Properties predicted by machine learning for known or invented materials.

HfVSe4 (C2/m); ML-r²SCAN+rVV10; electrical resistivity times electron mean free path (ρ·λ) for transport along the best axis 31.8 ×10⁻¹⁶ Ω m²
tetragonal GaPdCo2C (P4/mmm, #123); ML-DFT (r2SCAN); electrical resistivity times electron mean free path (ρ·λ) for transport along the best axis 17.1 ×10⁻¹⁶ Ω m²
Nb3MoCo2 (Fmm2); ML-DFT (r2SCAN); electrical resistivity times electron mean free path (ρ·λ) for transport along the best axis 12.0 ×10⁻¹⁶ Ω m²
tetragonal PtMo2Fe (I-4m2, #119); ML-DFT (r2SCAN); electrical resistivity times electron mean free path (ρ·λ) for transport along the best axis 9.9 ×10⁻¹⁶ Ω m²